Machine-learning estimates, not calculations

1. IGZO (P2/m, monoclinic), defect pair of an interstitial Li atom and B on the In site (Liᵢ–B_In), compositionally ordered alloy: estimated HSE06 hybrid DFT binding energy (B_In• + Liᵢ• → (B_In-Liᵢ)••, positive if bound) 0.34 eV
2. monoclinic ZrO2 (P21/c), Si on Zr's site next to Te on O's site: ML-HSE06 hybrid DFT binding energy (Si_Zr× + Te_O•••• → (Si_Zr-Te_O)••••, positive if bound) 2.64 eV
3. β-silicon nitride, defect pair of an interstitial Na atom and P on the Si site (Naᵢ–P_Si): ML-HSE06 hybrid DFT binding energy (P_Si′ + Naᵢ′ → (P_Si-Naᵢ)′′, positive if bound) 2.52 eV
4. 2H-tungsten diselenide (P6₃/mmc, hexagonal), defect pair of Nb on the W site and Cu on the W site (Nb_W–Cu_W): ML-predicted HSE06 hybrid DFT binding energy (neutral defects, positive if bound) 0.51 eV
5. alpha-quartz germanium dioxide, defect pair of B on the Ge site and Al on the Ge site (B_Ge–Al_Ge): ML-estimated HSE06 hybrid DFT binding energy (Al_Ge× + B_Ge× → (Al_Ge-B_Ge)×, positive if bound) 1.09 eV
6. zinc telluride (F-43m, cubic), defect pair of O on the Te site and Cd on the Zn site (O_Te–Cd_Zn): ML-estimated HSE06 hybrid DFT binding energy (neutral defects, positive if bound) 0.31 eV
7. wurtzite aluminum nitride, defect pair of N on the Al site and Mn on the Al site (N_Al–Mn_Al): ML-predicted HSE06 hybrid DFT binding energy (Mn_Al× + N_Al× → (Mn_Al-N_Al)×, positive if bound) 1.24 eV
8. zincite (zinc oxide), defect pair of an interstitial H atom and Ti on the Zn site (Hᵢ–Ti_Zn): estimated HSE06 hybrid DFT binding energy (Ti_Zn• + Hᵢ• + e⁻ → (Ti_Zn-Hᵢ)•, positive if bound) -0.34 eV
9. h-BN (P63/mmc), Be on B's site next to Si on N's site: ML-predicted HSE06 hybrid DFT binding energy (Be_B× + Si_N•• + 2 h⁺ → (Be_B-Si_N)••••, positive if bound) 4.81 eV
10. B3 aluminum arsenide, defect pair of a vacant Al site and Sr on the Al site (Va_Al–Sr_Al): ML-HSE06 hybrid DFT binding energy (Sr_Al′ + Va_Al′′ → (Sr_Al-Va_Al)′′′, positive if bound) 0.12 eV
11. anatase TiO2 (I41/amd), Be on Ti's site next to Be on Ti's site: estimated HSE06 hybrid DFT binding energy (Fermi level at the host's own trapped hole's level, positive if bound) 0.96 eV
12. zinc-blende indium phosphide, defect pair of Cl on the P site and Al on the In site (Cl_P–Al_In): ML-predicted HSE06 hybrid DFT binding energy (Al_In× + Cl_P•• → (Al_In-Cl_P)••, positive if bound) 0.05 eV
13. C-type yttrium oxide, defect pair of Si on the Y site and Ga on the Y site (Si_Y–Ga_Y): estimated HSE06 hybrid DFT binding energy (E_F at midgap, positive if bound) 0.67 eV
14. bixbyite indium oxide, defect pair of Mo on the In site and Al on the In site (Mo_In–Al_In): ML-estimated HSE06 hybrid DFT binding energy (Al_In× + Mo_In••• → (Al_In-Mo_In)•••, positive if bound) 0.2 eV
15. C (Fd-3m), Cd on C's site next to Sc on C's site: ML-estimated HSE06 hybrid DFT binding energy (E_F at the VBM, positive if bound) 5.77 eV
16. antiferrodistortive strontium titanate, defect pair of an interstitial Fe atom and an interstitial Fe atom (Feᵢ–Feᵢ): estimated HSE06 hybrid DFT binding energy (Feᵢ× + Feᵢ• → (Feᵢ-Feᵢ)•, positive if bound) 0.21 eV